Properties predicted by machine learning

Compound & Symmetry & Method & Result \\
\hline
(11-2)-oriented Li2Be12WN10 surface & C2 & ML-r2SCAN & valence band maximum below the vacuum level 3.08 eV \\
Ti3V2Ga9SnO25 & Cc & ML-r²SCAN+U+rVV10 & predicted E_gap 1.13 eV \\